Properties predicted by machine learning (not calculations)

* SiGe(100)–YNi interface: ML-r2SCAN meta-GGA interface energy -1.05 J/m²
* 4H-SiC(000-1)–TaNi2Ga interface: ML-r2SCAN meta-GGA interface energy 1.68 J/m²